Learned estimates of DFT results for known or invented materials (not simulated directly).

| Formula | Space group | System | Theory | Surface energy per unit area [J/m2] |
|---|---|---|---|---|
| Ti8WSnC8As2 | P-3m1 | (01-15) surface | ML-LDA | 1.72 |
| hexagonal RbTl₃(213̄1) | P6₃/mmc | - | ML-r2SCAN+rVV10 | 0.39 |
| tetragonal Ni₉CuSb₂(111) | P4/mmm | - | ML-r2SCAN+rVV10 | 2.04 |
| triclinic GaTi₉O₁₅(11̄1) | P1̄ | - | ML-r2SCAN+rVV10 | 1.11 |
| La7Al3O7F18 | Pm | (001) surface | ML-r²SCAN | 0.69 |
| orthorhombic U₃Ti₃MnSiB₈(112) | Pmmm | - | ML-r²SCAN | 2.44 |
| rhombohedral La₂PtAl₆Si₄(101̄1) | R3̄m | - | ML-r²SCAN | 1.08 |
| rhombohedral La₂Si₂C(112̄6) | R3̄m | - | ML-r²SCAN | 0.87 |